Task: estimate the ML-r²SCAN+rVV10 result for a neutral Se monovacancy in Rb2Al2Sb2Se7 (P-3m1, #164) (Se-rich conditions).
Answer: ΔEf 2.10 eV

Q: What does ML-r²SCAN+rVV10 give for a neutral Be vacancy in BeInGaSe4 (I-4) (Be-rich)?
A: The ΔEf is 3.66 eV.

Q: What does ML-r²SCAN+U give for a neutral O monovacancy in NaSr5Cr4Si5O20(AsO4) (I-4c2, #120) (O-rich conditions)?
A: The ΔEf is 2.91 eV.

Q: What does ML-DFT (r2SCAN) give for a neutral Ir vacancy in Cr3Ir4 (P63/m) (Ir-rich)?
A: The ΔEf is 2.49 eV.